Task: estimate the ML-r2SCAN shifted to the HSE06 gap result for rhombohedral Sr3CdMnO6 (R-3c, rhombohedral).
Answer: photon energy hν at the 10 per micron onset of direct absorption 4.24 eV

Task: estimate the ML-r2SCAN meta-GGA result for Er2Pd2Ag (P4/mbm).
Answer: reflectance at 650 nm 57.7 %